According to ML-r2SCAN+rVV10, RbSn3As3 (Pnma) (remark: without LO-TO splitting) has a highest-frequency Γ mode without LO–TO splitting of 229 1/cm.

At the ML-r2SCAN+U level, Ho2NiB4O10 (P21/c) (remark: without LO-TO splitting) shows a highest-frequency Γ mode without LO–TO splitting of 1160 1/cm.

According to ML-r2SCAN, Ca3Zr2P2O12 (P-1) (remark: without LO-TO splitting) has a highest-frequency Γ mode without LO–TO splitting of 1059 1/cm.

According to ML-r2SCAN+rVV10, C11H15NO3 (P-1) (remark: without LO-TO splitting) has a highest-frequency Γ mode without LO–TO splitting of 3231 1/cm.

According to ML-r2SCAN, V12Co15Ni2P11 (P4/n) (remark: without LO-TO splitting) has a highest-frequency Γ mode without LO–TO splitting of 475 1/cm.

According to ML-r2SCAN+rVV10, Nd3AsSe3 (R3c) (remark: without LO-TO splitting) has a highest-frequency Γ mode without LO–TO splitting of 201 1/cm.

At the ML-r2SCAN level, K2SrVB5O12 (P21) (remark: without LO-TO splitting) shows a highest-frequency Γ mode without LO–TO splitting of 1522 1/cm.

According to ML-r2SCANh, AlZrTaO6 (P321) (remark: without LO-TO splitting) has a highest-frequency Γ mode without LO–TO splitting of 857 1/cm.

At the ML-PBEsol+U level, LiSr7Fe2Ti3Nb3O24 (R3m) (remark: without LO-TO splitting) shows a highest-frequency Γ mode without LO–TO splitting of 855 1/cm.

At the ML-r2SCAN level, BiGaAsO6 (P-31c) (remark: without LO-TO splitting) shows a highest-frequency Γ mode without LO–TO splitting of 668 1/cm.

According to ML-r2SCAN0, TmMoO4F (P21/c) (remark: without LO-TO splitting) has a highest-frequency Γ mode without LO–TO splitting of 1013 1/cm.

According to ML-r2SCAN+U, Sr3Fe2O6 (I4/mmm) (remark: without LO-TO splitting) has a highest-frequency Γ mode without LO–TO splitting of 643 1/cm.

At the ML-r2SCAN level, LiBaBO3 (P21/c) (remark: without LO-TO splitting) shows a highest-frequency Γ mode without LO–TO splitting of 1277 1/cm.

At the ML-r2SCAN level, BaCuSi4O10 (P4/ncc) (remark: without LO-TO splitting) shows a highest-frequency Γ mode without LO–TO splitting of 1235 1/cm.

At the ML-r2SCAN level, Na2SnSi2O7 (P-1) (remark: without LO-TO splitting) shows a highest-frequency Γ mode without LO–TO splitting of 1088 1/cm.

According to ML-r2SCAN+rVV10, K4SCl2 (I41/amd) (remark: without LO-TO splitting) has a highest-frequency Γ mode without LO–TO splitting of 227 1/cm.